compound, space group, method, result
Ba2Zn4SnSb3, P-4m2, ML-DFT-r2SCAN, highest plasma frequency 5.25 eV
C₂₄H₁₂F₈Nb₂N₆S₂, P1̄, ML-r2SCAN+rVV10 shifted to the HSE06 gap, refractive index at long wavelengths 2.07